trigonal Y3InZn2 (P-3m1) / ML-r2SCAN / bulk over shear modulus: 1.79
monoclinic CaW2O7 (Pc) / ML-r2SCAN / bulk over shear modulus: 1.91
NaZn2 (P6/mmm) / ML-r2SCAN / bulk over shear modulus: 1.92
monoclinic Co2AlSeS2 (P2/c) / ML-r2SCAN / bulk over shear modulus: 1.72
CaPt4Fe6 (P-6m2) / ML-r2SCAN / bulk over shear modulus: 3.32
monoclinic ordered Ba0.75Ca0.25Se0.4S0.6 (Cm) / ML-r2SCAN+rVV10 / bulk over shear modulus: 1.77
CuMg5Te6 (C2/m) / ML-r2SCAN / bulk over shear modulus: 2.05
orthorhombic YbAu2Pt2 (P222) / ML-r2SCAN / bulk over shear modulus: 3.76
Au2CuMg (P4/mmm) / ML-r2SCAN / bulk over shear modulus: 4.12
monoclinic GaCrF4 (C2/c) / ML-r2SCAN+U / bulk over shear modulus: 1.44
Sr5Gd2HfSi4O18 (C2/c) / ML-r2SCAN / bulk over shear modulus: 1.96
tetragonal Ca2ThS6 (P42/nmc) / ML-r2SCAN+rVV10 / bulk over shear modulus: 2.39
Ag6ZnIn (P4/mmm) / ML-r2SCAN / bulk over shear modulus: 4.34
tetragonal LaAg2 (I41/amd) / ML-r2SCAN / bulk over shear modulus: 3.79
rhombohedral Ba4AuTa2 (R-3m) / ML-r2SCAN+rVV10 / bulk over shear modulus: 2.46
monoclinic Mo6Ir11C5 (C2/m) / ML-r2SCAN / bulk over shear modulus: 1.86
orthorhombic Zn3Ag3Au2 (Pmmm) / ML-r2SCAN / bulk over shear modulus: 4.57
monoclinic Ca4Hf12Sb2RuRh4 (P21/c) / ML-r2SCAN+rVV10 / bulk over shear modulus: 2.27
rhombohedral SrIr2O6 (R3) / ML-r2SCAN / bulk over shear modulus: 2.13
In2BiSeO2 (P21212) / ML-r2SCAN / bulk over shear modulus: 2.45
triclinic K2ZnTa4O12 (P-1) / ML-r2SCAN / bulk over shear modulus: 1.89
orthorhombic Ca3LaIn2 (Pmc21) / ML-r2SCAN / bulk over shear modulus: 1.91
trigonal Zr4Ni2Sn3Ru3 (P-3m1) / ML-r2SCAN / bulk over shear modulus: 2.28
orthorhombic V5MoRh2 (Amm2) / ML-r2SCAN / bulk over shear modulus: 2.27